Estimates for ideal, clean interfaces

When Y2Si2O7(110) covered by cubic C(100) is calculated with ML-r2SCAN+rVV10, the work of interfacial separation is 1.1 J/m2.